Machine-learning estimates, not calculations

compound & space group & system & method & remark & result \\
\hline
β-gallium sesquioxide & C2/m & silver–carbon complex (Ag$_{\mathrm{Ga}}$–C$_{\mathrm{O}}$) & ML-predicted DFT-HSE06 & - & binding energy (positive if they attract) (Ag_Ga(-2) + C_O(0) → Ag_Ga–C_O(-2)) 0.07 eV \\
tetragonal SrTiO3 & I4/mcm & Ag on Sr's site next to Y on Ti's site & ML-predicted DFT-HSE06 & shallow levels aren't counted & transition level below conduction band (-1/-2) 2.64 eV \\
monoclinic zirconium(IV) oxide & - & sodium hopping between interstitial positions, q = +1 & ML-predicted DFT-r2SCAN & - & migration barrier 2.34 eV \\
hafnium(IV) silicate & I4$_{1}$/amd & carbon–zirconium complex (C$_{\mathrm{O}}$–Zr$_{\mathrm{Si}}$) & estimated DFT-HSE06 & - & binding energy (positive if they attract) (C_O(-2) + Zr_Si(0) → C_O–Zr_Si(-2)) 0.32 eV \\
alpha-aluminum(III) oxide & R$\bar{3}$c & nitrogen–manganese complex (N$_{\mathrm{O}}$–Mn$_{\mathrm{i}}$) & ML-predicted DFT-HSE06 & shallow levels aren't counted & transition level above valence band (0/-1) 6.35 eV \\
wurtzite gallium mononitride & - & vacancy–fluorine complex (V$_{\mathrm{N}}$–F$_{\mathrm{i}}$) & ML-estimated DFT-HSE06 & - & binding energy (positive if they attract) (Fermi level at the valence band's top) 1.79 eV \\
magnesium monoxide & Fm$\bar{3}$m & scandium–nitrogen complex (Sc$_{\mathrm{Mg}}$–N$_{\mathrm{i}}$) & estimated DFT-HSE06 & shallow levels aren't counted & transition level above valence band (0/-1) 6.52 eV \\
4H-carborundum & - & cobalt hopping between interstitial positions, q = 0 & ML-predicted DFT-r2SCAN & - & migration barrier 1.45 eV \\